# A fitted model's guesses for real and hypothetical materials (not simulated directly)

[ML-r2SCAN+rVV10 with HSE06 band edges] Lu2O3 (110)/RbTbS2 (10-11) heterointerface (remark: 4f levels left out): VBO (Lu2O3 − RbTbS2) = -1.1 eV
[ML-r2SCAN+rVV10 with HSE06 band edges] MgMoN2 (0001)/Rb2TeCl6 (100) heterointerface, fit 2: VBO (MgMoN2 − Rb2TeCl6) = 2.7 eV